| Compound | Space group | Case | Theory | Remark | Result |
|---|---|---|---|---|---|
| interface of β-Al₁.₂₅In₀.₅Ga₀.₂₅O₃ with β-(Al₀.₂₅Ga₀.₇₅)₂O₃ on a (010) β-Al₀.₇₅In₀.₂₅GaO₃ substrate | - | - | an ML model of a dielectric-dependent hybrid+SOC | this method failed a lab check | barrier height for holes going from the first layer to the second layer -0.22 eV |
| Rh(100)/MoSSe monolayer (Se side down) junction | - | - | ML-r2SCAN+rVV10 | - | unrelaxed work of separation W_sep 1.57 J/m^2 |
| ordered Zr₀.₂₅Ti₀.₇₅ (1 1 1) | Fm3̄m | - | ML-r2SCAN | - | surface energy per unit area 1.90 J/m^2 |
| Mo₂N | R3̄m | - | ML-r2SCAN | - | intrinsic resistivity at 300 K 21.9 μΩ·cm |
| amorphous La₂₇.₂Sc₉.₆Al₃.₂O₆₀ | - | - | ML-r2SCAN+rVV10 | a learned potential made the glass | formation energy E_f -3.69 eV atom⁻¹ |
| bilayer ZrSeS | - | - | ML-r2SCAN+rVV10 | this method failed a lab check | work of separation W_sep 0.278 J/m^2 |
| orthorhombic FeP₂(101) on tetragonal SrS₂(001), fit 2 | - | - | ML-r2SCAN+rVV10 with HSE06 band edges | - | barrier height for holes going from the film to the substrate -0.28 eV |
| Li4AcGdIn2Se8 | I-42m | temperature: 300 | ML-r2SCAN | - | average lattice thermal conductivity κ_L at 300 K without isotope scattering (Boltzmann transport equation, r2SCAN) 1.43 W/m-K |